Rough figures, taken from calculations and perturbed at random

Crystal, Symmetry, System, Method, Remark, Result
monoclinic HfO2, -, Mg–H defect pair (Mg_Hf–H_i), approximate HSE06 hybrid DFT, the host may rearrange around Mg_Hf–H_i(+1), (1+/1−) transition level above the valence band 1.26 eV
wurtzite GaN, P63mc, Ca on Ga's site next to In on Ga's site, approximate HSE06 hybrid DFT, -, binding energy (positive if bound) for (Ca_Ga–In_Ga) (q = +1) from Ca_Ga (q = +1) + In_Ga (q = 0) 0.19 eV